Estimates for ideal, clean interfaces

| Formula | Theory | Remark | Work of separation [J/m²] |
|---|---|---|---|
| Pm-3m TiIr3(111) on P-1 CaGe2O5(010) | surrogate r2SCAN+rVV10 | this method failed a lab check: work of separation | 1.44 |
| P21/m Pt6Si5(001) on P63/mmc NbSe2(0001) | surrogate r2SCAN+rVV10 | - | 1.67 |
| Fm-3m TiC(100) on P212121 BeO2H2(011) | surrogate r2SCAN+rVV10 | this method failed a lab check: work of separation | 0.51 |
| R-3c Zr3O(10-11) on P21212 Pd7Se4(010) | surrogate r2SCAN+rVV10 | - | 3.92 |
| film of P-3m1 Sc2C(0001) on Fm-3m Th(110) | surrogate r2SCAN+rVV10 | - | 1.95 |
| film of Pm-3m CsCl(100) on R-3m B6P(10-11) | surrogate r2SCAN+rVV10 | - | 1.14 |
| film of R-3m CdCN2(01-12) on P4/nmm WO3(001) | surrogate r2SCAN+rVV10 | - | 0.48 |
| film of R-3m MgAl2Se4(0001) on P-3m1 Ag2BaS2(0001) | surrogate r2SCAN+rVV10 | - | 0.38 |